| crystal | symmetry | case | method | remark | result |
|---|---|---|---|---|---|
| SnS₂ (tin(IV) sulfide) | R3̄m, No. 166 | Co_Sn, at the allowed chemical potentials that minimize its formation energy | ML-r²SCAN+rVV10 with HSE06 band edges | further charges may be stable | defect formation energy E^f for a mid-gap Fermi level 1.12 eV |
| ordered BeTe₀.₇₅Se₀.₂₅ | I4̄2m, No. 121 | Hᵢ | an ML model of the study of a defect (r²SCAN+rVV10, against HSE06's band edges) | further charges may be stable | E_form (mid-gap Fermi level, growth conditions favoring the defect) 1.91 eV |